Estimates, from a fitted model

# ML-estimated band gap [eV]; ML-estimated shear modulus [GPa]; ML-estimated highest phonon frequency [cm-1]
RbRhS2 | 1.46 38.0 353
AgGa0.2In0.8Se2 | 1.38 14.4 242
Cu2CdGe0.2Si0.8S4 (Pmn21) | 2.45 28.6 523
Mg2Se4Zr | 1.82 24.2 306
TmAlO3 | 7.90 124 730
Br4Cs6Te | 4.05 7.3 107
Ca0.9716Zn0.0284Te | 3.71 25.6 177
K3Cr4B9W2O27 | 2.82 48.7 1397
MgO6Tb2Ti (P21/c) | 3.73 91 706
CuGa0.8Al0.2S2 | 2.60 36.5 437
AsRu2Ti | 0.40 110 266
Bi2O6Yb (P42/mnm) | 2.11 48.9 670
Ba3O4 | 3.10 27.3 571
Cd0.9Zn0.1Se | 1.78 16.6 209
Ba3Fe0.6Ga1.4TeO9 | 2.56 59 731
Ca2LuHfO6 | 5.47 84 742